Machine-learning estimates, not calculations

Compound  Symmetry  Case  Method  Remark  Result
alpha-Al2O3  R-3c  vacancy of O next to interstitial Li  ML-estimated DFT-HSE06  shallow levels aren't counted  charge-state transition level (0/-1) referenced to the VBM 7.37 eV
monoclinic hafnium oxide  -  complex of a barium-for-hafnium substitution and an arsenic-for-hafnium substitution  ML-DFT-HSE06  shallow levels aren't counted  charge-state transition level (+1/-1) referenced to the VBM 1.5 eV